Within ML-DFT-HSE06, K₃Ac₃NpS₈ (R3̄m) is found to have an estimated VBM–CBM gap of 2.86 eV.
Within ML-DFT-HSE06, B₄AsNO₂F₁₄ (C2/m) is found to have an estimated VBM–CBM gap of 5.02 eV.
Within ML-G0W0 with spin-orbit coupling, BaBi₃Te₃IF₄ (P3m1) is found to have an estimated VBM–CBM gap of 1.50 eV.
Ba₃HfIr₂Se₉ (P6₃/mmc) was studied in ML-DFT-HSE06, where its estimated VBM–CBM gap equals 0.66 eV.
Within ML-GW (G0W0@r2SCAN), In₂TeSe₂ (I4₁md) is found to have an estimated VBM–CBM gap of 2.64 eV.
Within ML-DFT-HSE06, CrTiNbO₆ (P312) is found to have an estimated VBM–CBM gap of 3.37 eV.
Ba₃SrGe₂Se₈ (Pm) was studied in ML-DFT-HSE06, where its estimated VBM–CBM gap equals 2.42 eV.
Within ML-DFT-HSE06, Na₅NbWS₈ (P4̄) is found to have an estimated VBM–CBM gap of 2.38 eV.
Within ML-DFT-HSE06, KSbSe₂ (R3̄) is found to have an estimated VBM–CBM gap of 2.14 eV.
NSClF4 (I4cm) was studied in ML-DFT-HSE06, where its estimated VBM–CBM gap equals 4.15 eV.
FrK3H4C16O16F8 (Fdd2) was studied in ML-DFT-HSE06, where its estimated VBM–CBM gap equals 5.14 eV.
Within ML-DFT-HSE06, C₁₄H₁₄F₂N₂NiO₁₀S₂ (P1̄) is found to have an estimated VBM–CBM gap of 4.17 eV.
Within ML-HSE06 with spin-orbit coupling, ScSb₂S₄Br (C2/m) is found to have an estimated VBM–CBM gap of 1.88 eV.
Within ML-DFT-HSE06, Sr₃Mg₃HfSn₅O₁₈ (P2₁/m) is found to have an estimated VBM–CBM gap of 4.31 eV.
Within ML-G0W0 with spin-orbit coupling, KNa₃Sc₄Te₈ (Cmm2) is found to have an estimated VBM–CBM gap of 1.59 eV.
Sr₂PtAgP₂ (P6̄m2) was studied in ML-DFT-HSE06, where its estimated VBM–CBM gap equals 0.00 eV.
Within ML-HSEsol, Zr₅Pb₃S (P6₃/mcm) is found to have an estimated VBM–CBM gap of 0.00 eV.
Within ML-DFT-HSE06, Gd4Hf2Zn2NiO14 (P1) is found to have an estimated VBM–CBM gap of 2.43 eV.
As₃Si₂O₇I₃ (P2₁) was studied in ML-DFT-HSE06, where its estimated VBM–CBM gap equals 3.92 eV.
Ca₂Sc₂PaSe₆ (C2/m) was studied in ML-DFT-HSE06, where its estimated VBM–CBM gap equals 0.62 eV.
Within ML-DFT-HSE06, Na₂InAlTe₄ (I4̄2m) is found to have an estimated VBM–CBM gap of 1.58 eV.
ZnAuO₂ (R3̄m) was studied in ML-DFT-HSE06, where its estimated VBM–CBM gap equals 0.00 eV.
Within ML-DFT-HSE06, CaRuP (Pnma) is found to have an estimated VBM–CBM gap of 0.00 eV.
Within ML-DFT-HSE06, Cs₂O₃CoF₁₂ (C2/m) is found to have an estimated VBM–CBM gap of 2.34 eV.